Estimates for ideal, clean interfaces

estimated r²SCAN+rVV10 gives R-3m Y2C(0001) on R-3m KLaS2(10-14) (remark: this method failed a lab check: work of separation) an ideal work of separation (W_sep) of 0.84 J m⁻².

estimated r²SCAN+rVV10 gives P212121 Ag2SiO3(011) on Pnnm PtO2(010) an ideal work of separation (W_sep) of 1.59 J m⁻².

estimated r²SCAN+rVV10 gives rhombohedral Sb2Te3(0001) with a rhombohedral Zr3O(0001) overlayer (remark: this method failed a lab check: work of separation) an ideal work of separation (W_sep) of 2.39 J m⁻².

estimated r²SCAN+rVV10 predicts that orthorhombic InI(001) with a cubic AlP(110) overlayer has an ideal work of separation (W_sep) of 0.55 J m⁻².

estimated r²SCAN+rVV10 predicts that cubic KMgF3(100) with a tetragonal Ni3P(110) overlayer (remark: this method failed a lab check: work of separation) has an ideal work of separation (W_sep) of 0.51 J m⁻².

estimated r²SCAN+rVV10 predicts that hexagonal Zr5Si3(10-10) with a 413 MAX phase AlTi4N3(0001) overlayer has an ideal work of separation (W_sep) of 4.39 J m⁻².

estimated r²SCAN+rVV10 predicts that cubic CdTe(110) with a hexagonal VP(10-10) overlayer (remark: this method failed a lab check: work of separation) has an ideal work of separation (W_sep) of 0.54 J m⁻².

estimated r²SCAN+rVV10 gives tetragonal TiAl(001) with a C15 NdPt2(110) overlayer an ideal work of separation (W_sep) of 4.29 J m⁻².

estimated r²SCAN+rVV10 predicts that cubic Pd3Sn(111) with a tetragonal Nb5Si3(101) overlayer has an ideal work of separation (W_sep) of 3.31 J m⁻².

estimated r²SCAN+rVV10 gives P63/mmc Ti(10-10) on I4/mmm Ba2HfS4(001) (remark: this method failed a lab check: work of separation) an ideal work of separation (W_sep) of 1.55 J m⁻².

estimated r²SCAN+rVV10 gives rhombohedral Ba2NF(01-12) with an orthorhombic CaAg(010) overlayer (remark: this method failed a lab check: work of separation) an ideal work of separation (W_sep) of 0.68 J m⁻².

estimated r²SCAN+rVV10 gives tetragonal InPS4(100) with a hexagonal MoC(10-10) overlayer (remark: this method failed a lab check: work of separation) an ideal work of separation (W_sep) of 1.29 J m⁻².

estimated r²SCAN+rVV10 predicts that P4/mmm TiAl(001) on P42/mnm Ti2N(111) has an ideal work of separation (W_sep) of 4.83 J m⁻².

estimated r²SCAN+rVV10 predicts that Fddd TiSi2(111) on Fm-3m Au(111) has an ideal work of separation (W_sep) of 2.14 J m⁻².

estimated r²SCAN+rVV10 gives P4/mmm FePd(101) on Fm-3m LaSb(100) an ideal work of separation (W_sep) of 1.98 J m⁻².

estimated r²SCAN+rVV10 gives hexagonal Zr5Al3C(10-10) with a cubic ScPt(110) overlayer an ideal work of separation (W_sep) of 3.21 J m⁻².

estimated r²SCAN+rVV10 predicts that cubic Cu3VS4(110) with an orthorhombic VB(010) overlayer (remark: this method failed a lab check: work of separation) has an ideal work of separation (W_sep) of 2.63 J m⁻².

estimated r²SCAN+rVV10 gives R-3m B(01-12) on Pnma Sr2Ge(100) an ideal work of separation (W_sep) of 2.02 J m⁻².

estimated r²SCAN+rVV10 predicts that P4/mmm FePt(101) on P-3m1 Mg3Sb2(01-11) (remark: this method failed a lab check: work of separation) has an ideal work of separation (W_sep) of 1.74 J m⁻².

estimated r²SCAN+rVV10 predicts that Im-3m Ra(110) on Fm-3m HfO2(110) (remark: this method failed a lab check: work of separation) has an ideal work of separation (W_sep) of 1.01 J m⁻².

estimated r²SCAN+rVV10 gives Cmcm CaTi2O4(001) on I41/amd Sn(110) an ideal work of separation (W_sep) of 1.29 J m⁻².

estimated r²SCAN+rVV10 predicts that I4/mmm TiH2(101) on P21/c As2S3(010) (remark: this method failed a lab check: work of separation) has an ideal work of separation (W_sep) of 1 J m⁻².

estimated r²SCAN+rVV10 predicts that fcc Pt(100) with a hexagonal HfB2(11-20) overlayer has an ideal work of separation (W_sep) of 5.65 J m⁻².

estimated r²SCAN+rVV10 predicts that P63/mmc Ti(0001) on P-3m1 TiTe2(0001) has an ideal work of separation (W_sep) of 2.08 J m⁻².